Compound & Symmetry & Functional & Bulk resistivity at room temperature [μΩ cm] \\
\hline
YHfTiC5 & P6/mmm & ML-DFT-r2SCAN & 27.7 \\
Nb3Be2GaC & Fd-3m & ML-DFT-r2SCAN & 137 \\